A fitted model's guesses for known or invented materials (not simulated directly):

We ran ML-r²SCAN+rVV10 on CsTb2Ag3Se5 (space group Cmcm) and found that its SOC-corrected formation energy is -1.3 eV/atom.